Neural-network predictions for possibly hypothetical materials (not first-principles results)

With ML-r²SCAN, we obtain for RhCo2Hf3 in No. 123 a real part of the dielectric function at 633 nm of 4.